Learned estimates of DFT results for possibly hypothetical materials (not calculations):

crystal & space group & system & theory & E_surf [J m⁻²] \\
\hline
SrAg9Zn3 & C2/m & (10-1) surface & ML-r²SCAN & 0.92 \\
Pr3ReO7 & Cmcm & (021) surface & ML-r²SCAN & 0.95 \\
W2Ge3 & R-3m & (10-11) surface & ML-r²SCAN+rVV10 & 1.69 \\
W2MnO6(021) surface & No. 12 & - & ML-r²SCAN+U & 0.83 \\
Co5SiP2(10-10) surface & No. 164 & - & ML-r²SCAN & 1.75 \\
TiCuIn2 & P4/mmm & (111) surface & ML-GGA-PBEsol & 1.22 \\
CLaAl & Fdd2 & (010) surface & ML-r²SCAN & 1.07 \\
ordered Sc0.25Al0.75N(001) surface & No. 119 & - & ML-r²SCAN & 2.35 \\